Estimates, from a fitted model

For each compound: ML-estimated Debye temperature θ_D [K]; ML-estimated bulk modulus B [GPa]; ML-estimated melting temperature [kelvin]
PbCd2V2O8 (lead cadmium vanadium oxide): 303 83 1276
FePd2Te1.8Se0.2: 186 83 1065
Hf2Co: 210 115 1540
CeAl2Ge2 (cerium aluminum germanide): 295 75 1412
SrOsB4 (strontium osmium boride) (#65): 577 193 2268
Ca6AlCu6Sb9 (calcium aluminum copper antimonide): 256 57 1244
Cu0.1Ba0.9Si2Gd2O8: 406 113 2004
CeRu4Al12 intermetallic: 433 130 1680
GeSb: 218 40.8 716
TmCuO (thulium copper oxide): 311 106 1831
Mg2EuAg intermetallic (#63): 210 35.1 867
Cr0.86Ru0.14: 533 200 1840
Zr3Ga4Si2 (zirconium gallium silicide): 402 113 1626
La5AgIn3 intermetallic: 171 46.6 1229
Hf3Si: 270 135 2324
LuSnCu2 (Fm-3m): 277 99 1451